Predictions of a model fitted to DFT for possibly hypothetical materials:

Calculations on Cs3CuBr5 (#194) with ML-r2SCAN (remark: without LO-TO splitting) yield a highest zone-center phonon of 210 cm-1.